Estimates for ideal, clean interfaces

ML-predicted r2SCAN+rVV10 predicts that I4/mmm Pt₂Si (100) on a Fm3̄m Co₂FeAl (100) substrate has a W_sep of 3.62 J/m^2.
ML-predicted r2SCAN+rVV10 gives P-62m TaN(11-20) on Fm-3m HfN(100) a W_sep of 2.94 J/m^2.
ML-predicted r2SCAN+rVV10 gives Pm3̄m TiTc (110) on an I4/mmm MoSi₂ (110) substrate a W_sep of 4.94 J/m^2.
ML-predicted r2SCAN+rVV10 gives P3̄m1 Sc₂C (0001) on a Pm3̄m FeNi₃ (111) substrate a W_sep of 3.97 J/m^2.
ML-predicted r2SCAN+rVV10 predicts that P6₃/mmc AuSn (101̄0) on a Fm3̄m Ni (111) substrate has a W_sep of 2.47 J/m^2.
ML-predicted r2SCAN+rVV10 predicts that I4/mmm Ca₄Sb₂O (001) on a P2₁/c HfO₂ (111̄) substrate has a W_sep of 0.69 J/m^2.
ML-predicted r2SCAN+rVV10 gives P6/mmm TaB₂ (101̄1) on a P6̄m2 WC (101̄0) substrate a W_sep of 3.62 J/m^2.
ML-predicted r2SCAN+rVV10 gives R3̄m CuInO₂ (112̄0) on an Immm Li₂PdO₂ (001) substrate a W_sep of 0.99 J/m^2.
ML-predicted r2SCAN+rVV10 predicts that Mo(110) on OsO2(110) (rutile structure) (remark: this method has passed no lab check, and failed one on pairs that react) has a W_sep of 3.95 J/m^2.
ML-predicted r2SCAN+rVV10 predicts that Pm3̄m PrCd (100) on a Fm3̄m HoTe (100) substrate has a W_sep of 1.3 J/m^2.
ML-predicted r2SCAN+rVV10 gives Fm3̄m DyH₂ (111) on a Pm3̄m HoMg (110) substrate a W_sep of 1.45 J/m^2.
ML-predicted r2SCAN+rVV10 predicts that Pnma BeAl₂O₄ (101) on an I4₁/amd LuPO₄ (110) substrate has a W_sep of 1.52 J/m^2.
ML-predicted r2SCAN+rVV10 predicts that Fm3̄m PaAs (100) on a P2₁2₁2₁ BeO₂H₂ (001) substrate (remark: this method failed a lab check: work of separation) has a W_sep of 0.72 J/m^2.
ML-predicted r2SCAN+rVV10 predicts that I4/mmm La₂BiO₂ (103) on an I4/mmm La₂O₂Te (103) substrate (remark: this method failed a lab check: work of separation) has a W_sep of 1.6 J/m^2.
ML-predicted r2SCAN+rVV10 predicts that Pm3̄m ScRh₃ (111) on an Amm2 BaTiO₃ (100) substrate (remark: this method failed a lab check: work of separation) has a W_sep of 2.05 J/m^2.
ML-predicted r2SCAN+rVV10 gives P4₂/mnm IrO₂ (110) on a P6/mmm TaB₂ (101̄1) substrate a W_sep of 2.69 J/m^2.
ML-predicted r2SCAN+rVV10 predicts that Im3̄m Ir₃Ge₇ (100) on a P4/nmm CuMnAs (001) substrate has a W_sep of 2.61 J/m^2.
ML-predicted r2SCAN+rVV10 gives R3̄ TiNb₃O₆ (101̄1) on a Cmcm Gd₃NbO₇ (100) substrate a W_sep of 2.41 J/m^2.
ML-predicted r2SCAN+rVV10 predicts that I4/mmm PbF₄ (001) on a P6₃/mmc Sc₂O₂S (0001) substrate has a W_sep of 0.86 J/m^2.
ML-predicted r2SCAN+rVV10 predicts that P6₃/mmc Mo₂GaC (0001) on an I4̄2d CuAlS₂ (101) substrate (remark: this method failed a lab check: work of separation) has a W_sep of 2.45 J/m^2.
ML-predicted r2SCAN+rVV10 gives Fdd2 Sr₃As₄ (110) on a Fm3̄m PbS (100) substrate a W_sep of 0.69 J/m^2.
ML-predicted r2SCAN+rVV10 predicts that I4/mmm MoSi2(001) on I-4 Ni3P(110) has a W_sep of 3.14 J/m^2.
ML-predicted r2SCAN+rVV10 gives Fm3̄m NaCl (100) on a Fm3̄m GeTe (100) substrate a W_sep of 0.2 J/m^2.
ML-predicted r2SCAN+rVV10 predicts that Fm3̄m Pd (110) on a Cmcm YGe₃ (001) substrate has a W_sep of 3.68 J/m^2.
ML-predicted r2SCAN+rVV10 gives Fd3̄m HfW₂ (100) on a Cmcm VB (010) substrate a W_sep of 4.98 J/m^2.
ML-predicted r2SCAN+rVV10 predicts that I4/mmm TaNi₂ (001) on an I4/mcm Mo₅Si₃ (110) substrate has a W_sep of 4.82 J/m^2.
ML-predicted r2SCAN+rVV10 gives P4/mmm TiAl (101) on an I4/mmm Bi₂O₂Se (112) substrate (remark: this method failed a lab check: work of separation) a W_sep of 1.75 J/m^2.
ML-predicted r2SCAN+rVV10 predicts that Fm3̄m NdTe (100) on a Fd3̄m LaMg₂ (111) substrate has a W_sep of 1.14 J/m^2.
ML-predicted r2SCAN+rVV10 predicts that P4₂/nmc Nb₄O₅ (100) on a P3̄m1 AgScSe₂ (0001) substrate (remark: this method failed a lab check: work of separation) has a W_sep of 1.98 J/m^2.
ML-predicted r2SCAN+rVV10 gives I4/mmm MoSi₂ (101) on a C2/m TiO (201) substrate a W_sep of 2.93 J/m^2.
ML-predicted r2SCAN+rVV10 predicts that Pnma NiSi (001) on a P6/mmm ThIr₅ (101̄0) substrate has a W_sep of 4.53 J/m^2.
ML-predicted r2SCAN+rVV10 predicts that P4/mbm RbAlF₄ (100) on a C2/c GdNbO₄ (110) substrate has a W_sep of 1.1 J/m^2.